These calculated values have been blurred a little, so none is exact.

Our approximate r2SCAN estimate of the per-defect segregation energy for the O-doped Ru (10$\bar{1}$1) GB (interstitial site 2) is -1.25 eV.
Question: For Ga on Hf's site next to N on O's site in HfZrO4 (Pc, an ordered alloy), what is the metastable E(1-/2-) - E$_{VBM}$ in approximate r2SCAN? Answer: 1.0 eV.
Density functional theory with approximate r2SCAN puts the band offset shift (In$_{0.25}$Ga$_{0.75}$As − GaAs) for Fe in place of Ga or In at the interface of In0.25Ga0.75As on GaAs(001) (1.56×10¹⁴ per cm²) at about 0.0 eV.
For the E$_{b}$ (positive if bound) for $\mathrm{Ca_{Al}}^{•}$ + $\mathrm{Ge_{Al}}^{•}$ -> ($\mathrm{Ca_{Al}}$-$\mathrm{Ge_{Al}}$)$^{••}$ for the complex formed by a Ge-for-Al substitution and a Ca-for-Al substitution in AlN (aluminum nitride), the approximate PBE0 value is about -0.06 eV.
For the change in electron Schottky barrier height of S for Ge in the film (site 9, with 6 Ti and 2 Ge as neighbours) at a contact of amorphous Ti0.50Ge0.50 on Ge, sample 2, approximate r2SCAN (VASP, relaxed) yields 0.00 eV.
Approximate HSE06 | the complex formed by an interstitial O atom and a substitutional In dopant in Si (silicon) | E$_{b}$ (positive if bound) for Fermi level at the valence band maximum | about -0.2 eV
For reference, the approximate dielectric-dependent hybrid+SOC conduction band discontinuity ΔE$_{c}$ (positive if higher in NaNb$_{0.75}$Sb$_{0.25}$O$_{3}$) for the NaTaO$_{3}$/NaNb$_{0.75}$Sb$_{0.25}$O$_{3}$ interface, pseudomorphic on SrTiO$_{3}$(001) (remark: this method failed a lab check: barrier for electrons) is -0.9 eV.
Approximate HSE06 (VASP, unrelaxed, k points: 4) change in electron Schottky barrier height for the selenium impurity occupying germanium site 3 in plane 4, surrounded by 1 Ge and 3 Si, at an amorphous Ti$_{0.33}$(Si,Ge)0.67 contact on Si$_{0.5}$Ge$_{0.5}$ (sample 4): -0.4 eV.
According to approximate r2SCAN+rVV10 with HSE06 band edges, the conduction band discontinuity ΔE$_{c}$ (positive if higher in CaMg$_{2}$As$_{2}$) for trigonal CaMg$_{2}$As$_{2}$(0001) deposited on pyrochlore La$_{2}$Zr$_{2}$O$_{7}$(110) equals about 0.27 eV.
The short answer is that the approximate HSE06 E$_{b}$ (positive if bound) for neutral pair from neutral constituents for N on O's site next to Nb on Zr's site in monoclinic ZrO2 (P21/c) is 3.0 eV.
With approximate r2SCAN+rVV10 with HSE06 band edges, the Schottky barrier Φ$_{n}$ for a Pd(111)/corundum-type Al$_{2}$O$_{3}$(01$\bar{1}$2) stack is 5.02 eV.
The change in electron Schottky barrier height that approximate HSE06+SOC assigns to As in a void of the film (site 1, with 1 Ti, 3 Ge and 4 Si as neighbours) at a contact of amorphous Ti0.50(Si,Ge)0.50 on Si0.5Ge0.5, sample 14 is 0.02 eV.
Method: approximate HSE06; property: E$_{CBM}$ - E(1-/2-); structure: the complex formed by a substitutional Zn dopant and a substitutional Ge dopant in Si (silicon); value: 0.50 eV.
If you need the solute-vacancy binding energy (positive = attractive) for $\mathrm{V_{Ir}}$-mediated $\mathrm{Ru_{Ir}}$ diffusion in Ir (iridium), approximate r2SCAN gives -0.01 eV.
Turning to the complex formed by a substitutional Zn dopant and a substitutional Bi dopant in Si (silicon), the approximate HSE06 E$_{b}$ (positive if bound) for Fermi level at the valence band maximum amounts to 1.08 eV.
Using approximate r2SCAN+rVV10, we find that the ideal work of separation (unrelaxed) for single-layer InSe/TaN(110) (remark: the sheet didn't stay whole) is 4.19 J m⁻².
Note that the approximate HSE06 migration energy (E$_{m}$) for three-dimensional transport for Mg hopping between interstitial positions in anatase titanium dioxide (I4$_{1}$/amd, q=+2) is 0.4 eV.
